Estimates, from a fitted model

ML-estimated volume per atom [Å³]
Ba2CoTbS5 24
Mg3AsH4O8 9.2
Pb3Te4 34
Ba5Yb8Mn4O21 14.1
Na3Au5SO8 15.1
ZrCrS3 19.1
RbAlHTe2BO9 12.9
LuNiGe3 17.4